Estimates, from a fitted model

For each compound: ML-estimated smallest direct gap [electron volts]; ML-estimated thermal conductivity [W/(m K)]; ML-estimated hardness [GPa]; ML-estimated incompressibility [gigapascals]; ML-estimated energy gap [eV]
Te₀.₉₈Se₀.₀₂ (P3₁21, no. 152) | 0.52, 1.68, 0.72, 19, 0.34
Y₆SiTe₁₀ (P3₂21, no. 154) | 1.0, 0.78, 2.47, 45, 0.9
OsC₄F₂Se₄ | 2.4, 2.23, 1.99, 11, 2.1
Tl2FeSb2O7 (P-421m) | 2.3, 1.86, 3.39, 67, 2.1
Mo₁.₂₄W₀.₇₆Se₄ | 1.5, 24.7, 3.87, 47, 1.6